# Neural-network predictions for known or invented materials (not first-principles results)

Within ML-DFT-HSE06, Pt4Pd5 in I4/mmm is found to have an estimated band gap of 0.00 eV.
Ga₂AsSb(001) with an Y₃Au₂ overlayer was studied in ML-DFT-r2SCAN, where its interface energy equals -1.30 J/m².
MgSe(100) with a Ge₃N₄(101̄0) overlayer was studied in ML-r2SCAN+rVV10 with HSE06 band edges, where its valence offset (film less substrate) equals -0.79 eV.
Within ML-DFT-r2SCAN, Al and In on each other's sites in InAl3N4 in Cm (charge: 0) is found to have an energy to exchange two nearby atoms of -0.75 eV.
Within ML-r2SCAN+rVV10 with HSE06 band edges, a N_Se center in tetragonal Ag₂GaAlSe₄ in I4̄ (at the allowed chemical potentials that minimize its formation energy) (remark: further charges may be stable) is found to have a formation energy with Fermi level in mid gap of 2.45 eV.
triclinic CsNdNbSbO₇(0 1 0) surface in P1̄ was studied in ML-r2SCAN+rVV10, where its surface energy equals 0.40 J/m².
Within ML-r2SCAN+rVV10, ZrS₂ monolayer on a ZrC(100) electrode is found to have a unrelaxed work of separation of 0.90 J/m².
Within ML-r2SCAN with HSE06 band edges, a La_Ba center in monoclinic Ba₂GeO₄ in P2₁/c (at the allowed chemical potentials that minimize its formation energy) (remark: further charges may be stable) is found to have a formation energy with Fermi level in mid gap of -0.48 eV.
V4Pd2Ge3 in Amm2 was studied in ML-DFT-r2SCAN, where its bulk modulus equals 139 GPa.
Within ML-r2SCAN+rVV10 with HSE06 band edges, monolayer ZrNCl on Ir(110) (remark: this method failed a lab check) is found to have an electron barrier of 0.12 eV.
Within ML-r2SCAN with hybrid band edges, amorphous Ta₂Sr₂Se₇/4H-SiC (remark: a learned potential made the glass; this method failed a lab check) is found to have an electron barrier of 0.17 eV.
Within ML-DFT-r2SCAN, tetragonal Zr₂Ca(2 1 1) surface in I4/mcm is found to have a work function of 3.08 eV.
the YScO₃–SrZrO₃ heterointerface, (001) orientation, at the in-plane lattice constant of LaAl₀.₂₅Sc₀.₇₅O₃ was studied in an ML model of a dielectric-dependent hybrid+SOC (remark: this method failed a lab check), where its hole barrier from the first layer into the second equals 0.62 eV.
Within ML-DFT-r2SCAN, the (021) surface of Mo2Cr2C3 in Cmmm is found to have a work function of 4.30 eV.
ferroelectric orthorhombic HfO₂(210) covered by V₂AlC(0001) was studied in ML-r2SCAN+rVV10 (remark: this method failed a lab check), where its work of separation equals 2.22 J/m².
monoclinic Na₄CdGe₂Se₆(0 0 1) surface in C2 was studied in an ML model of the study of adsorption in HSE06+D4 (starting from r2SCAN's structures), where its adsorption energy of H by HSE06+D4 equals 1.21 eV.
The (113) surface of ScZr2Ge3 in Cmcm was studied in ML-DFT-r2SCAN, where its work function equals 4.11 eV.
the β-AlₓIn₁₋ₓGaO₃ (x = 0.5)–β-Ga₂O₃ heterointerface, (010) orientation, at the in-plane lattice constant of β-Al₀.₂₅In₀.₂₅Ga₁.₅O₃ was studied in an ML model of a dielectric-dependent hybrid+SOC (remark: this method failed a lab check), where its hole barrier from the first layer into the second equals 0.19 eV.
Within ML-r2SCAN+U, triclinic Mg₂Co₃O₈ in P1̄ is found to have a bulk modulus of 157 GPa.
crystalline VWZn2 on amorphous ZrO2 was studied in ML-DFT-r2SCAN (remark: a learned potential made the glass; this method failed a lab check), where its effective work function equals 3.89 eV.
Within ML-DFT-r2SCAN, triclinic Al₂WO₅ in P1̄ is found to have a mean lattice thermal conductivity with one isotope of each element at 300 K by the Boltzmann equation in r2SCAN of 17.7 W/(m K).
bilayer GaSiTe3 was studied in ML-r2SCAN+rVV10 (remark: this method failed a lab check), where its work of separation equals 0.271 J/m².
Within ML-DFT-HSE06, a Br_S center in tetragonal NaCuCdSnS₄ in I4̄ (remark: further charges may be stable) is found to have a transition level above valence band (+1/0) of 1.40 eV.
Within ML-r2SCAN+U and HSE06, Li6CoOF6 in C2/m is found to have a static permittivity of 9.0.
Within ML-r2SCAN+rVV10, triclinic C₈H₁₀N₄O₂ in P1̄ is found to have a shear modulus of 6.6 GPa.
cubic PbHf₁₅O₃₂ in Im3̄m was studied in ML-DFT-r2SCAN (remark: without LO-TO splitting), where its top optical phonon equals 758 cm⁻¹.
TiB₂(0001) covered by ScN(100) was studied in ML-r2SCAN+rVV10 (remark: this method failed a lab check), where its work of separation equals 2.84 J/m².
hexagonal Co(101̄1) covered by hexagonal La(0001) was studied in ML-r2SCAN+rVV10 (remark: this method failed a lab check), where its work of separation equals 3.28 J/m².
Within ML-r2SCAN+rVV10 with HSE06 band edges, WS₂ monolayer on an IrO₂(110) electrode (remark: this method failed a lab check) is found to have an electron barrier of 1.56 eV.
a film of Ag(111) on NaTaO₃(001) (orthorhombic perovskite structure) was studied in ML-r2SCAN+rVV10 with HSE06 band edges, where its electron barrier equals 0.27 eV.
Within ML-r2SCAN+rVV10, As₃₄Te₃₂Ge₂₁Sb₁₃ glass (remark: a learned potential made the glass) is found to have a formation energy of 0.08 eV/atom.
Within ML-r2SCAN+rVV10 with HSE06 band edges, Pnma SrCO3(100) on R-3 MgTiO3(01-12) is found to have a valence offset (film less substrate) of -0.07 eV.